Surrogate-model predictions

{"compound": "Fe (110)/TaN-terminated ε-TaN-type TaN (11−21) stack", "method": "ML-r2SCAN+rVV10", "remark": "this method has passed no lab check, and failed one on pairs that react", "work of separation [J/m²]": 3.46}
{"compound": "pyrite-type PdAs2 (100) on cubic ZnGa2O4 (100)", "method": "ML-r2SCAN+rVV10", "remark": "this method failed a lab check: work of separation", "work of separation [J/m²]": 1.46}
{"compound": "α-W (110) on γ-Sr2GeSe4 (010)", "method": "ML-r2SCAN+rVV10", "remark": "this method failed a lab check: work of separation", "work of separation [J/m²]": 1.73}
{"compound": "tetragonal TiH2 (112) on trigonal SnS2 (0001)", "method": "ML-r2SCAN+rVV10", "remark": "this method failed a lab check: work of separation", "work of separation [J/m²]": 1.34}
{"compound": "cubic Ir (100) on CrB-type NiB (010)", "method": "ML-r2SCAN+rVV10", "work of separation [J/m²]": 4.14}
{"compound": "P42/mnm IrO2(101) on R-3m CuCrO2(11-20)", "method": "ML-r2SCAN+rVV10", "remark": "this method failed a lab check: work of separation", "work of separation [J/m²]": 1.47}
{"compound": "fcc Pd (111) on tetragonal Sr4P2O (001)", "method": "ML-r2SCAN+rVV10", "remark": "this method failed a lab check: work of separation", "work of separation [J/m²]": 1.93}
{"compound": "orthorhombic CoB (210) on cubic TbHg (100)", "method": "ML-r2SCAN+rVV10", "work of separation [J/m²]": 3.38}